Estimates, from a fitted model

For comparison, BiFTe has an ML-estimated electron work function of 6.56 eV.